ML estimates for known or invented materials.

We ran ML-DFT-r2SCAN on ZrN on ZnO(0001) and found that its interface energy is -2.34 J/m². We ran ML-DFT-r2SCAN on a (10-11)-oriented surface of intermetallic CaTiLi2 in R-3m and found that its work function is 2.81 eV. When Bi10Sn3Ti2La5Sb5 in P1 is calculated with ML-DFT-r2SCAN, the estimated band gap is 0.00 eV. We ran ML-DFT-r2SCAN on Ba2HfSe2S3 in Cc and found that its mean lattice thermal conductivity with one isotope of each element at 300 K by the Boltzmann equation in r2SCAN is 1.05 W/(m K).